A fitted model's guesses for materials that may not exist (not simulated directly).

[ML-r2SCAN+rVV10] Zr3Hg4Se2S8 (P2/c), (010) surface: ionisation energy = 6.13 eV
[ML-r2SCAN] MnNbO6V(100) surface (P-1): ionisation energy = 5.44 eV
[ML-r2SCAN] GeRbSbTe3(001) surface (P21/m): ionisation energy = 3.97 eV
[ML-r2SCAN] K2IrO3 (C2/m), (10-1) surface: ionisation energy = 2.42 eV
[ML-r2SCAN+rVV10] Au2O3 (Fdd2), (010) surface: ionisation energy = 6.48 eV
[ML-r2SCAN+rVV10] Cl5InSnZn(010) surface (C2/c): ionisation energy = 6.40 eV
[ML-r2SCAN+rVV10] CuNaO4Sn2(11-4) surface (C2/m): ionisation energy = 4.51 eV
[ML-r2SCAN] Ba2BeO4Sc(011) surface (P-1): ionisation energy = 2.22 eV